Estimates for ideal, clean interfaces

* SnO2(100)/Th3Sb4(110) stack: estimated r2SCAN+rVV10 ideal work of separation (W_sep) 2.86 J/m2
* Sr(0001)/cubic HfO2(110) stack: estimated r2SCAN+rVV10 (remark: this method failed a lab check: work of separation) ideal work of separation (W_sep) 1.33 J/m2